These notes report only estimates from a machine-learned model of what the named methods would give, not calculations or measurements. Some random noise has been added.

If ML-predicted r2SCAN+rVV10 is used for Sb(0001) on Re-terminated ReB₂(0001) with 0.57 ML of C trapped beneath the film (remark: this method has passed no lab check, and failed one on pairs that react), the resulting relaxed work of separation (impurity left on the energetically preferred surface) is about 1.30 J/m2.
The ML-predicted r²SCAN relaxed adhesion energy (work per area to split the interface, minimized over which surface keeps the impurity) for the interface between Re(0001) and MoC(101̄0) containing O at 4.9 atoms per nm² (remark: not checked against measurements) is 2.39 J/m2.
Q: What is the ML-predicted r2SCAN+rVV10 work of adhesion (energy per area to part the interface into relaxed surfaces, leaving the impurity where the energy is lower) for the Ta(110)/tetragonal zirconia-structured HfO₂(101) stack with Cl at 1 monolayer coverage between the layers (remark: this method failed a lab check: a work of adhesion's change between two substrates)? A: 0.43 J/m2.
ML-predicted r2SCAN+rVV10 puts the work of separation (relaxed separated slabs minus the joined interface, per unit area, with the impurity on its preferred side) for the Pt(111)/WO₃(001) junction incorporating 12.0 atoms/nm² of S (remark: this method failed a lab check: a work of adhesion's change between two substrates) at 0.5 J/m2.
ML-predicted HSE06 puts the Eb (energy cost of separating the pair) for neutral defects for Cu incorporated on the Si sublattice paired with Zr incorporated on the Si sublattice in zinc-blende SiGe (F-43m, #216, alloy in an ordered configuration) at about 1.15 eV.
For Pt at an interstitial site next to Zr at an interstitial site (Pt_i–Zr_i) in quartz (silica) (P3221), the binding energy (positive if they attract) (between neutral defects) at the ML-predicted HSE06 level of theory is 3.7 eV.
ML-predicted r²SCAN puts the best-site segregation energy for an interstitial F atom at the plane of contact between a-SnO₂ and Si(100) (remark: an idealized interface; a learned potential made the glass) at -1.78 eV.
The value we adopt for the ML-predicted HSE06 binding energy (positive if they attract) (between neutral defects) of Cl on P's site next to interstitial Zr in zinc-blende InP (F-43m) is about 0.4 eV.
We report the ML-predicted r2SCAN+rVV10 relaxed separation energy per unit area for an interface holding Cl impurities at 1.2e15 cm⁻² between Na(110) and B-terminated ZrB₂(0001) (remark: this method has passed no lab check, and failed one on pairs that react) as about 2.04 J/m2.
Note on the V₅Si₃/SiGe(100) heterointerface hosting one Zn atom in place of a host Si atom (remark: an idealized interface): bulk-to-interface transfer energy (dopant energy at the best interface site minus that in the semiconductor) with ML-predicted r²SCAN is -0.82 eV.
For ZrSiO₄(100) coated with Ir(001), with O at 2/3 monolayer coverage at the boundary (remark: not checked against measurements), the ML-predicted r²SCAN relaxed work of separation (impurity left on the energetically preferred surface) is 0.2 J/m2.
The ML-predicted HSE06 prediction for the neutral-interstitial binding energy of one S atom in an interstitial position attached to a vacant site bordered by three C in substitutional positions in Si is 3.60 eV.
Modelling Ni on Ca's site next to interstitial Cl in CaF2 (Fm-3m) with ML-predicted HSE06, one finds that the pair binding energy (neutral defects, positive means attraction) is 7.1 eV.
When the Ni(001)/β-gallia-structured Ga₂O₃(010) interface with 5.1 atoms/nm² of Cl (remark: not checked against measurements) is treated with ML-predicted r²SCAN, the separation energy per unit area (after relaxation, impurity kept on the side that minimizes the energy) is about 0.1 J/m2.
